These calculated values have been blurred a little, so none is exact.

The approximate r2SCAN meta-GGA value of the segregation energy per defect for the Σ13(320) Rh grain boundary co-doped with S in interstitial position 1, Si on the open Rh site and P on the tight Rh site is about -0.99 eV.
The value we adopt for the approximate r2SCAN (Ansatz) segregation energy per defect of the Co Σ3(111) GB with N substituting for Co at the tight site in a 4× supercell is about 0.99 eV.
The entry for a Σ5(210) grain boundary in Mo with its roomy atom taken out and its tight atom taken out records the approximate r2SCAN (Ansatz, on a learned potential's structure, mesh ang: 32) segregation energy per defect as -3.03 eV.
When the Ru (10-13) GB with C_i (site 1) + S_Ru (loose site) is treated with approximate HSE06 (Ansatz, on a learned potential's structure, coarse mesh), the segregation energy per defect is about -0.91 eV.
The predicted segregation energy per defect for a Σ19(331) grain boundary in Cu with substitutional S at the loose site, using approximate LDA (VASP, on a learned potential's structure, mesh ang: 32), is -0.53 eV.
Property: segregation energy per defect; system: a Σ19(116) grain boundary in W with substitutional Cl at the loose site; approximate r2SCAN (Ansatz, on a learned potential's structure, mesh ang: 24, spin orbit: True) value: about -3.6 eV.
What does approximate r2SCAN (VASP, on a learned potential's structure, coarse mesh) give for the segregation energy per defect of a (11-21) grain boundary in Ru with O in hole 1 and C in hole 3? -0.30 eV.
For a Σ5(310) grain boundary in Mo with S for its tight atom, the approximate r2SCAN (Ansatz, relaxing) segregation energy per defect is about -2.64 eV.
Turning to a Σ9(221) grain boundary in Ir with its roomy atom taken out, the approximate r2SCAN (VASP, on a learned potential's structure, cutoff ev: 450, mesh ang: 32) segregation energy per defect amounts to -1.29 eV.
The entry for a Σ3(112) W grain boundary co-doped with H at interstitial position 3 and Si on the small-volume W site records the approximate r2SCAN (Ansatz, on a learned potential's structure, mesh ang: 24, spin orbit: True) segregation energy per defect as -0.34 eV.
Q: What is the approximate r2SCAN (Ansatz, on a learned potential's structure, mesh ang: 24, spin orbit: True) segregation energy per defect for a Σ5 (210) CSL boundary in Ir with Cl-for-Ir substitution at the large-volume site? A: -2.81 eV.
Using approximate r2SCAN (Ansatz, on a learned potential's structure, mesh ang: 32), we find that the segregation energy per defect for a Σ3(111) grain boundary in Mo with O in hole 1 and S in hole 3 and its roomy atom taken out is -2.60 eV.
For the (10-12) ruthenium grain boundary containing an interstitial carbon impurity in cavity 1, approximate LDA (Quantum ESPRESSO, on a learned potential's structure) gives the segregation energy per defect as about 0.11 eV.
The short answer is that the approximate r2SCAN meta-GGA segregation energy per defect for a Σ5(210) copper grain boundary with carbon occupying interstitial position 2 is about -1.0 eV.
